Estimates only: a machine-learned model predicted what each named method would give, and no value below is a calculation or measurement. Some random noise has been added.

In ML-r2SCAN, the relaxed separation energy per unit area associated with the Sn(100)/C54-type TiSi2(010) interface after the addition of a sheet density of 4.9e14 Cl atoms per cm² (remark: not checked against measurements) is 0.18 J/m2.
For the Nb interstitial trapped by a single BV defect in silicon, ML-HSE06 gives the trapping energy (energy released when the neutral cluster binds one more neutral interstitial) as about 3.84 eV.
Note on WC-ended W2C(110) (ζ-Fe2N structure) coated with W(110), with Ti at a dose of 1.3e15 cm^-2 at the boundary (remark: not checked against measurements): impurity-modified work of separation with ML-r2SCAN is about 4.7 J/m2.
For the separation energy per unit area (after relaxation, impurity kept on the side that minimizes the energy) of the interface between Ag(001) and ZrO2(-111) (baddeleyite structure) containing a sheet density of 5.6e14 Mg atoms per cm² (remark: not checked against measurements), ML-r2SCAN yields 0.8 J/m².
The table lists the ML-r2SCAN+rVV10 work of separation (relaxed separated slabs minus the joined interface, per unit area, with the impurity on its preferred side) for the NiAl(110)-on-bixbyite-type Sc2O3(110) interface carrying C at 10.3 atoms per nm² (remark: this method failed a lab check: a work of adhesion's change between two substrates) as 2.2 J/m2.
The ML-HSE06 prediction for the defect-pair binding energy of the nearest-neighbour configuration of C occupying one Se site and Zr at an interstitial site in bulk 2H-WSe2 (remark: all defects neutral) is 3.2 eV.
Modelling the Cl interstitial paired with the Cd_Zn substitutional defect at nearest-neighbour distance in wurtzite ZnO (remark: all defects neutral) with ML-HSE06, one finds that the defect-pair binding energy is 1.1 eV.
The ML-r2SCAN interface segregation energy for one Ru atom in an interstitial position sitting between the La2Ni3 film and the Si(110) surface (remark: an idealized interface) is about -2.0 eV.
Result for the Al interstitial at the boundary between Si(110) and a film of ScAl3 (remark: an idealized interface), ML-r2SCAN level, solute segregation energy (energy with the dopant at its preferred interface site less that with it in the semiconductor): -2.8 eV.
For the Li/Si(111) heterointerface hosting a single P atom replacing Si (remark: an idealized interface), the dopant segregation energy (positive if the dopant prefers the semiconductor interior to every interface site) at the ML-r2SCAN level of theory is -0.70 eV.
In the ML-r2SCAN description of the S_i defect at the interface of Si(110) with an overlayer of Y2Au (relaxed from COD 2018284) (remark: an idealized interface), the bulk-to-interface segregation energy is about -3.8 eV.
The ML-HSE06 result for the total binding energy (energy released on assembling the neutral cluster from isolated neutral defects) of a vacancy whose nearest neighbours include one Be and two In in silicon is 5.4 eV.
As for amorphous Al0.6Si0.4O1.7 on Si(001) with an extra vanadium atom between lattice sites at the interface (remark: an idealized interface; a learned potential made the glass), the interfacial segregation energy (energy at the preferred interface site, taking the semiconductor interior as zero) with ML-r2SCAN comes out at -0.2 eV.
Our ML-r2SCAN estimate of the relaxed adhesion energy (work per area to split the interface, minimized over which surface keeps the impurity) for the Pd(001)/rock salt-type NbN(001) junction incorporating 4.1 C atoms per square nanometre (remark: not checked against measurements) is 1.44 J/m2.
This section concerns a single Pd interstitial trapped by the As2V cluster in Ge, whose capture energy (drop in energy on adding one neutral interstitial to the neutral cluster) in ML-HSE06 is 2.7 eV.
